1. SrAlZrON glass (38.8 at.% Sr, 9.7 at.% Al, 2.6 at.% Zr, 29.8 at.% O and 19.1 at.% N): ML-r²SCAN+rVV10 (remark: a learned potential made the glass) E_form -2.22 eV/atom
2. amorphous Ga12K2Se86: ML-r²SCAN+rVV10 (remark: a learned potential made the glass) E_form -0.12 eV/atom
3. Zn-Ga-Te-O glass (cation ratio Zn:Ga:Te = 83:14:3): ML-r²SCAN+rVV10 (remark: a learned potential made the glass) E_form -1.63 eV/atom
4. Fe-P-Ba-W glass (19 at.% P, 16 at.% Ba and 4 at.% W, balance Fe): ML-DFT-r2SCAN (remark: a learned potential made the glass) E_form -0.13 eV/atom
5. barium hafnium tantalum tellurium oxide glass (Ba0.45Hf0.23Ta0.23Te0.09O1.665): ML-r²SCAN+rVV10 (remark: a learned potential made the glass) E_form -3.18 eV/atom
6. hafnium niobium titanium zirconium oxide glass (Hf0.39Nb0.24Ti0.21Zr0.16O2.12): ML-r²SCAN+rVV10 (remark: a learned potential made the glass) E_form -3.41 eV/atom
7. amorphous Al43Mg34La14Nb9 oxide: ML-r²SCAN+rVV10 (remark: a learned potential made the glass) E_form -3.19 eV/atom
8. amorphous Zn94H6 at 2.188 g/cm³: ML-r²SCAN+rVV10 (remark: a learned potential made the glass) E_form 0.11 eV/atom
9. boron magnesium oxide glass (B0.58Mg0.42O1.29): ML-r²SCAN+rVV10 (remark: a learned potential made the glass) E_form -2.73 eV/atom
10. Lu-B-O glass (cation ratio Lu:B = 62:38): ML-r²SCAN+rVV10 (remark: a learned potential made the glass) E_form -3.37 eV/atom
11. N-B glass (46 at.% B, balance N, density 2.867 g/cm³): ML-r²SCAN+rVV10 (remark: a learned potential made the glass) E_form -1.01 eV/atom
12. Cu-Zr glass (46 at.% Zr, balance Cu): ML-DFT-r2SCAN (remark: a learned potential made the glass) E_form -0.05 eV/atom
13. tin indium titanium oxide glass (Sn0.53In0.31Ti0.16O1.845): ML-r²SCAN+rVV10 (remark: a learned potential made the glass) E_form -2.01 eV/atom
14. amorphous Ge41As43Te16: ML-r²SCAN+rVV10 (remark: a learned potential made the glass) E_form 0.11 eV/atom
15. Te-doped TiO2 glass (8 cation % Te): ML-r²SCAN+rVV10 (remark: a learned potential made the glass) E_form -3.11 eV/atom
16. Al-Nb glass (31 at.% Nb, balance Al, density 1.945 g/cm³): ML-r²SCAN+rVV10 (remark: a learned potential made the glass) E_form 0.00 eV/atom
17. Te-Ba-As glass (32 at.% Ba and 29 at.% As, balance Te): ML-r²SCAN+rVV10 (remark: a learned potential made the glass) E_form -0.88 eV/atom
18. indium germanium gallium silicon oxide glass (In0.34Ge0.23Ga0.23Si0.2O1.715): ML-r²SCAN+rVV10 (remark: a learned potential made the glass) E_form -2.06 eV/atom
19. Se-Te-Si glass (36 at.% Te and 6 at.% Si, balance Se): ML-r²SCAN+rVV10 (remark: a learned potential made the glass) E_form 0.02 eV/atom
20. scandium tantalum hafnium oxide glass (Sc0.47Ta0.33Hf0.2O1.93): ML-r²SCAN+rVV10 (remark: a learned potential made the glass) E_form -3.51 eV/atom
21. Se-Ge-As-Sb glass (34 at.% Ge, 24 at.% As and 3 at.% Sb, balance Se): ML-r²SCAN+rVV10 (remark: a learned potential made the glass) E_form -0.06 eV/atom
22. melt-quenched amorphous Y$_2$O$_3$-ZrO$_2$-HfO$_2$-TiO$_2$ (molar ratio 30.7:39.2:22.2:7.8): ML-r²SCAN+rVV10 (remark: a learned potential made the glass) E_form -3.76 eV/atom
23. titanium zinc scandium oxide glass (Ti0.66Zn0.21Sc0.13O1.725): ML-r²SCAN+rVV10 (remark: a learned potential made the glass) E_form -3.12 eV/atom
24. Ge-S-Si-Se glass (24 at.% S, 15 at.% Si and 5 at.% Se, balance Ge): ML-r²SCAN+rVV10 (remark: a learned potential made the glass) E_form -0.06 eV/atom